Estimates, from a fitted model

# ML-estimated high-frequency dielectric constant; ML-estimated band gap [electronvolts]
PbZr0.16Ti0.84O3 5.8 3.74
ZnSb$_{0.06}$S$_{0.94}$ 5.4 3.16
Cu0.15Ni0.85O 5.3 2.76
Na$_{2}$BeBF$_{7}$ 1.7 10.20
Cs3InI6 3.3 2.63
HfMgZn$_{2}$S$_{5}$ 5.9 2.55
Cs$_{9}$Er$_{6}$PbI$_{27}$Cl$_{2}$ 3.8 3.01
TbCaPO 6.5 2.01
V$_{5}$In$_{3}$O$_{12}$ 5.1 1.02
Li6Gd3N5 6.5 1.83
Ca0.02Mg0.98O 3.0 7.69
LaScSi2O7 (P21/c) 3.2 6.49
DyFeS$_{3}$ 10 0.80
MoN2 15 1.54
HfZnN2 7.0 2.69
Ta2MnPb3O9 5.7 2.67
Tl$_{2}$S$_{3}$ 7.7 1.67
ZnCu$_{2}$F$_{6}$ 2.4 4.09
Y$_{3}$ScMnCoO$_{9}$ 4.7 1.70
Cu$_{0.3}$Cd$_{0.7}$Br$_{2}$ 4.0 2.57
Cs$_{3}$Ag$_{3}$CoBr$_{5}$Cl$_{3}$ 3.5 2.60
Al$_{0.64}$In$_{0.13}$Ga$_{0.23}$As 9 2.00
B$_{0.6272}$Tb$_{0.0128}$In$_{0.13}$Ga$_{0.23}$N (No. 186) 4.6 4.12
Rb$_{0.3}$Na$_{0.7}$ZnF$_{3}$ 2.0 7.38
SrHo$_{2}$Se$_{4}$ 6.2 2.29
BaSrMgSb$_{2}$ 9 0.98
CsTaO3 3.9 3.86
PbZr0.14Ti0.86O3 5.8 3.73
Na$_{3}$Dy$_{4}$PO$_{10}$ 3.2 5.48
Ag$_{2}$Cd$_{0.67}$Mg$_{0.33}$SnTe$_{4}$ 10 0.75
Ge3(EuO3)4 (I-43d) 3.7 3.31
Cs$_{3}$Fe$_{3}$AgF$_{10}$ 2.4 3.64